Values estimated by a neural network for known or invented materials.

ML-r2SCAN+rVV10 run on Ba3InN in C2/m, V_N×, μ_N at the N-rich limit finished: formation enthalpy = 1.41 eV
an ML model of a dielectric-dependent hybrid+SOC run on β-Al0.25In0.5Ga1.25O3–β-In0.25Al0.75GaO3 heterointerface on a (010) β-Al1.5In0.25Ga0.25O3 substrate (remark: this method failed a lab check) finished: VBO (β-Al0.25In0.5Ga1.25O3 − β-Al0.75In0.25GaO3) = 0.16 eV